Ag₃Ru on an a-HfO₂ substrate was studied in ML-r²SCAN (remark: a learned potential made the glass), where its unrelaxed work of separation equals 0.60 J/m².
Ta₃Al on an a-HfSiO₄ substrate was studied in ML-r²SCAN (remark: a learned potential made the glass), where its unrelaxed work of separation equals 1.65 J/m².
Ni3Cr on amorphous Al2O3 was studied in ML-r²SCAN (remark: a learned potential made the glass), where its unrelaxed work of separation equals 1.63 J/m².
Within ML-r²SCAN, Rh₃Hf on an a-Al₂O₃ substrate (remark: a learned potential made the glass) is found to have a unrelaxed work of separation of 1.96 J/m².
Within ML-r²SCAN, MgTa on an a-HfSiO₄ substrate (remark: a learned potential made the glass) is found to have a unrelaxed work of separation of 1.40 J/m².
crystalline TaZrN2 on amorphous HfO2 was studied in ML-r²SCAN (remark: a learned potential made the glass), where its unrelaxed work of separation equals 1.23 J/m².
Within ML-r²SCAN, Ir3Mo on amorphous SiO2 (remark: a learned potential made the glass) is found to have a unrelaxed work of separation of 0.92 J/m².
Within ML-r²SCAN, Tc₃Ca on an a-HfSiO₄ substrate (remark: a learned potential made the glass) is found to have a unrelaxed work of separation of 2.07 J/m².
Within ML-r²SCAN, crystalline Nb₃TiN₄ on an a-HfO₂ substrate (remark: a learned potential made the glass) is found to have a unrelaxed work of separation of 1.95 J/m².
Ca₃Cr on an a-HfSiO₄ substrate was studied in ML-r²SCAN (remark: a learned potential made the glass), where its unrelaxed work of separation equals 2.85 J/m².
Ti₃Pt on an a-HfO₂ substrate, with 4.5 interfacial O atoms per nm² was studied in ML-r²SCAN (remark: a learned potential made the glass), where its unrelaxed work of separation equals 3.96 J/m².
Within ML-r²SCAN, crystalline Nb₃MoC₄ on an a-SiO₂ substrate (remark: a learned potential made the glass) is found to have a unrelaxed work of separation of 0.72 J/m².
Within ML-r²SCAN, crystalline HfTa on amorphous HfO2 (remark: a learned potential made the glass) is found to have a unrelaxed work of separation of 3.74 J/m².
Within ML-r²SCAN, crystalline Zr₃Hf on an a-ZrO₂ substrate, with 2 interfacial O atoms per nm² (remark: a learned potential made the glass) is found to have a unrelaxed work of separation of 4.22 J/m².
Within ML-r²SCAN, Pt₃Pd on an a-SiO₂ substrate (remark: a learned potential made the glass) is found to have a unrelaxed work of separation of 0.43 J/m².
crystalline ZrC on an a-Al₂O₃ substrate was studied in ML-r²SCAN (remark: a learned potential made the glass), where its unrelaxed work of separation equals 1.63 J/m².
Within ML-r²SCAN, Ag₃Hf on an a-HfSiO₄ substrate (remark: a learned potential made the glass) is found to have a unrelaxed work of separation of 0.72 J/m².
Zn₃Ir on an a-HfO₂ substrate was studied in ML-r²SCAN (remark: a learned potential made the glass), where its unrelaxed work of separation equals 1.27 J/m².
Within ML-r²SCAN, crystalline Pt3Zr on amorphous ZrO2 (remark: a learned potential made the glass) is found to have a unrelaxed work of separation of 3.24 J/m².
Cd₃Zr on an a-HfSiO₄ substrate was studied in ML-r²SCAN (remark: a learned potential made the glass), where its unrelaxed work of separation equals 0.66 J/m².
Within ML-r²SCAN, largely disordered Pt₃Hf on an a-HfO₂ substrate, with 7 interfacial O atoms per nm² (remark: a learned potential made the glass) is found to have a unrelaxed work of separation of 4.04 J/m².
Mo₃Sr on an a-ZrO₂ substrate, with 4.5 interfacial O atoms per nm² was studied in ML-r²SCAN (remark: a learned potential made the glass), where its unrelaxed work of separation equals 3.00 J/m².
Within ML-r²SCAN, crystalline Mo₃VC₄ on an a-ZrO₂ substrate (remark: a learned potential made the glass) is found to have a unrelaxed work of separation of 1.38 J/m².
Zr on an a-ZrO₂ substrate was studied in ML-r²SCAN (remark: a learned potential made the glass), where its unrelaxed work of separation equals 4.24 J/m².
Within ML-r²SCAN, Ca3W on amorphous HfO2 with 2 O/nm² between them (remark: a learned potential made the glass) is found to have a unrelaxed work of separation of 3.09 J/m².
largely disordered Al₃Ti on an a-Al₂O₃ substrate was studied in ML-r²SCAN (remark: a learned potential made the glass), where its unrelaxed work of separation equals 1.83 J/m².
crystalline Re₃W on an a-HfO₂ substrate was studied in ML-r²SCAN (remark: a learned potential made the glass), where its unrelaxed work of separation equals 2.43 J/m².
Re₃Ru on an a-Al₂O₃ substrate, with 4.5 interfacial O atoms per nm² was studied in ML-r²SCAN (remark: a learned potential made the glass), where its unrelaxed work of separation equals 1.83 J/m².
largely disordered AgRe on amorphous Al2O3 with 4.5 O/nm² between them was studied in ML-r²SCAN (remark: a learned potential made the glass), where its unrelaxed work of separation equals 1.97 J/m².
Within ML-r²SCAN, crystalline W₃VN₄ on an a-HfO₂ substrate (remark: a learned potential made the glass) is found to have a unrelaxed work of separation of 2.12 J/m².
Ti on an a-ZrO₂ substrate, with 7 interfacial O atoms per nm² was studied in ML-r²SCAN (remark: a learned potential made the glass), where its unrelaxed work of separation equals 3.94 J/m².
PtRh on amorphous Al2O3 with 4.5 O/nm² between them was studied in ML-r²SCAN (remark: a learned potential made the glass), where its unrelaxed work of separation equals 1.64 J/m².